Machine-learning estimates (not calculations):

Formula	Symmetry	Functional	Bulk modulus B0 [GPa]
Sr3GeBr2	Immm, orthorhombic	ML-r2SCAN+rVV10	27